Within ML-r²SCAN+U, Na3Ca2MoO6 in C2/m is found to have a K0 of 88 GPa.
V6MoMn in P4/mmm was studied in ML-r²SCAN, where its K0 equals 149 GPa.